Surrogate-model predictions

Pnma Nb2C(100) on Fm-3m NbN(100); ML-estimated r²SCAN+rVV10; work of separation: 3.08 J/m²
tetragonal KAgO(110)/M'-GdTaO4(001) stack; ML-estimated r²SCAN+rVV10; work of separation: 0.77 J/m²
cubic GaN(111)A/rhombohedral B6As(0001) stack; ML-estimated r²SCAN+rVV10; work of separation: 3.51 J/m²
TiO2(110) (P4_2/mnm)/cubic K2O(110) stack; ML-estimated r²SCAN+rVV10; work of separation: 0.93 J/m²
hexagonal Pt2B(10-10)/orthorhombic Ge2ON2(100) stack; ML-estimated r²SCAN+rVV10 (remark: this method failed a lab check: work of separation); work of separation: 2.76 J/m²
P63/mmc CuS(0001) on Fdd2 Sr3P4(010); ML-estimated r²SCAN+rVV10 (remark: this method failed a lab check: work of separation); work of separation: 1.11 J/m²
monoclinic Pd5B2(100)/trigonal Ho2O2Se(01-11) stack; ML-estimated r²SCAN+rVV10 (remark: this method failed a lab check: work of separation); work of separation: 1.28 J/m²
tetragonal YSi2(101)/tetragonal Ta2B(101) stack; ML-estimated r²SCAN+rVV10; work of separation: 4.16 J/m²
C15 ScNi2(111)/tetragonal AlInAs2(100) [zincblende (110)] stack; ML-estimated r²SCAN+rVV10 (remark: this method failed a lab check: work of separation); work of separation: 2.3 J/m²
tetragonal V3B2(110)/hexagonal TaS2(0001) stack; ML-estimated r²SCAN+rVV10; work of separation: 3.19 J/m²
Sr(111) on AlF3(01−12) (rhombohedral trifluoride structure); ML-estimated r²SCAN+rVV10 (remark: this method failed a lab check: a work of adhesion's change between two substrates); work of separation: 0.9 J/m²
B2 TiTc(100)/tetragonal Mo5Si3(100) stack; ML-estimated r²SCAN+rVV10; work of separation: 5.24 J/m²
Heusler Co2MnSn(110)/zircon-type ZrSiO4(100) stack; ML-estimated r²SCAN+rVV10 (remark: this method failed a lab check: work of separation); work of separation: 1.28 J/m²
layered LiNbO2(0001)/cubic CaTe(100) stack; ML-estimated r²SCAN+rVV10; work of separation: 0.49 J/m²
Pmn21 Cu2CdGeS4(010) on Cmc21 K2Se3(110); ML-estimated r²SCAN+rVV10; work of separation: 0.48 J/m²
rhombohedral NaHoS2(10-14)/rhombohedral MoS2(0001) stack; ML-estimated r²SCAN+rVV10; work of separation: 0.31 J/m²